Rough figures, taken from calculations and perturbed at random

m-hafnium oxide, H$_{\mathrm{i}}$-V$_{\mathrm{Hf}}$ pair by approximate DFT-HSE06 (remark: v_Hf(-4) may not be converged) => binding energy (positive if they attract) (v_Hf(-4) + H_i(+1) → v_Hf–H_i(-3)) 2.87 eV